ML-r²SCAN predicts that the Yb-Ni-Sn compound YbNi$_{2}$Sn$_{2}$ (I4/mmm, No. 139) has a Debye temperature T$_{D}$ of 201 K.

ML-r²SCAN gives the Rh-Co-Al compound Rh$_{2}$CoAl$_{3}$ (Cmmm, No. 65) a Debye temperature T$_{D}$ of 561 K.

ML-r²SCAN gives the V-Rh-Sn compound VRhSn (F$\bar{4}$3m, No. 216) a Debye temperature T$_{D}$ of 309 K.

ML-r²SCAN predicts that Mo3N4 (Pm-3m) has a Debye temperature T$_{D}$ of 694 K.

ML-r²SCAN gives ScGa11Al (C2/m) a Debye temperature T$_{D}$ of 212 K.

ML-r²SCAN predicts that Zr2WGe2 (P4/mbm) has a Debye temperature T$_{D}$ of 404 K.

ML-r²SCAN predicts that the scandium hafnium arsenide ScHf$_{2}$As (Cmcm, No. 63) has a Debye temperature T$_{D}$ of 305 K.

ML-r²SCAN gives Sc<sub>2</sub>U<sub>2</sub>FePd<sub>2</sub>Pt<sub>2</sub> (P4/nmm) a Debye temperature T$_{D}$ of 223 K.